ML estimates (not first-principles results)

cubic NiZn10 in F-43m by ML-DFT-r2SCAN => fractional change in magnetic moment per fractional change in volume 2.74
tetragonal Fe6RhCu in P4/mmm by ML-DFT-r2SCAN => fractional change in magnetic moment per fractional change in volume 0.47
orthorhombic Sr6Mg2Fe in Fmmm by ML-DFT-r2SCAN => fractional change in magnetic moment per fractional change in volume 0.31
hexagonal Sc20Sn6Ru3C4 in P63/mmc by ML-DFT-r2SCAN => fractional change in magnetic moment per fractional change in volume 2.55
trigonal PbCuIrO5 in P3 by ML-DFT-r2SCAN => fractional change in magnetic moment per fractional change in volume 0.71
hexagonal EuNi4B in P6/mmm by ML-DFT-r2SCAN => fractional change in magnetic moment per fractional change in volume 0.28
cubic Zr4MnZn18Co in F-43m by ML-DFT-r2SCAN => fractional change in magnetic moment per fractional change in volume 0.98
Al2IrSi in F-43m by ML-DFT-r2SCAN => fractional change in magnetic moment per fractional change in volume 1.12
cubic V6FeMg in Pm-3 by ML-DFT-r2SCAN => fractional change in magnetic moment per fractional change in volume 4.38
CaNi3 in R-3m by ML-DFT-r2SCAN => fractional change in magnetic moment per fractional change in volume 1.64
rhombohedral SrCuCl6 in R-3m by ML-DFT-r2SCAN => fractional change in magnetic moment per fractional change in volume 0.29
hexagonal SrFe2(V2O7)2 in P63/m by ML-r²SCAN+U => fractional change in magnetic moment per fractional change in volume -0.02